Estimates, from a fitted model

// SnSr$_2$H$_2$S$_3$: ML-estimated highest phonon frequency is 1800 cm-1
What's the ML-estimated highest phonon frequency of the cesium zinc oxide Cs$_2$ZnO$_2$? It's 483 cm^-1.
the indium carbide In$_4$C$_3$ sample notes — ML-estimated highest zone-center phonon frequency should be 17.9 THz.
The ML-estimated highest phonon frequency of Ba2ZnSeO6, for what it's worth, is 810 wavenumbers.